# Predictions of a model fitted to DFT for known or invented materials

[ML-r²SCAN+rVV10 with HSE06 band edges] Bi2 O4 Sr1 (No. 12), H_i defect, growth conditions most conducive to defect formation (remark: further charges may be stable): formation energy with the Fermi level at midgap = 0.06 eV